Estimates, from a fitted model

# ML-estimated shear modulus G [gigapascals]; ML-estimated thermal conductivity k [W m⁻¹ K⁻¹]; ML-estimated Debye temperature [K]
Ti3HCN: 142, 30.2, 779
AlSn2: 23.8, 39.2, 239
barium niobium oxide (BaNb4O11): 52, 1.72, 394
dysprosium manganese oxide (Dy4MnO8): 83, 1.92, 425
LuGaPd: 34.5, 18.1, 228
Eu2Ge0.98Pb0.02: 20.8, 1.04, 189
dysprosium cobalt bromide (Dy2Co3Br12): 8.2, 0.97, 141
dysprosium manganese sulfide (Dy2Mn2S7): 34.2, 1.78, 296
Al2Ag3TeI7Cl6: 5.5, 0.311, 116
TbSb2Co2S (Pmn21, #31): 60, 2.67, 332
gallium fluoride (Ga6F): 32.2, 12.0, 281
intermetallic TiMnNb: 58, 17.4, 369
intermetallic YCr2: 32.2, 5.6, 302
tin titanium oxide (Sn0.8Ti0.2O2): 101, 16.3, 581
H3Ge: 6.2, 6.4, 222
NbN2: 198, 31.4, 710